Task: estimate the ML-r²SCAN result for NbVO5 in Pnma, No. 62.
Answer: electronic contribution to the dielectric constant from r2SCAN 4.71

Q: What does ML-r²SCAN give for amorphous Ta58Al42 oxynitride with 8% N (remark: a learned potential made the glass)?
A: The predicted E_g including tail states is 3.23 eV.

Q: What does ML-r²SCAN+rVV10 with HSE06 band edges give for tetragonal CsN3(100) deposited on hexagonal BN(0001)?
A: The band offset VBM(CsN3) − VBM(BN) is 0.79 eV.

Q: What does ML-r²SCAN give for amorphous SiO2/HfO2 with a mixed-oxide dipole layer (75% P, 25% Sn) (remark: a learned potential made the glass; this method failed a lab check; the HfO2 is largely crystalline)?
A: The Vth change is -0.425 V.

Q: What does ML-r²SCAN give for a Ti2Pd3/O-terminated diamond(110) Schottky contact?
A: The energy per unit interface area is -3.22 J m-2.

Q: What does ML-r²SCAN+rVV10 give for non-crystalline titanium hafnium lead oxide (Hf/(Ti+Hf+Pb) = 0.34, Pb/(Ti+Hf+Pb) = 0.19) (remark: a learned potential made the glass)?
A: The material density is 6.88 g cm⁻³.

Q: What does ML-r²SCAN give for Nb3CuOs in P42/m, No. 84?
A: The predicted electronic band gap is 0.00 eV.

Task: estimate the ML-HSE06 result for Ba2YAg5Te6(31-1) in C2/m, No. 12 (from the bulk band edges).
Answer: ionization energy 4.69 eV